Task: estimate the ML-r2SCAN with spin–orbit coupling result for CdBaOS (space group Cmcm).
Answer: conduction spin splitting coefficient α 0.0000 eV Å

Q: What does ML-r2SCAN with spin–orbit coupling give for CaH15C13S2NO2 (space group I-42m)?
A: The conduction spin splitting coefficient α is 0.0338 eV Å.